Estimated by a model fitted to DFT

Crystal  Method  Remark  Work of separation [J/m²]
TiAl(101)–ζ-Fe2N-type Mo$_2$C(111) interface  ML-estimated r²SCAN+rVV10  this method has passed no lab check, and failed one on pairs that react  3.78
CrO$_2$(101) (P4$_2$/mnm)/Ni$_2$In$_3$(10-10) (P-3m1) interface  ML-estimated r²SCAN+rVV10  -  1.96
Fd-3m SrPd2(111) on P63/m Si3N4(10-10)  ML-estimated r²SCAN+rVV10  this method failed a lab check: work of separation  2.38
B(11-20) (R-3m)/ZrO$_2$(100) (P4$_2$/nmc) interface  ML-estimated r²SCAN+rVV10  -  2.53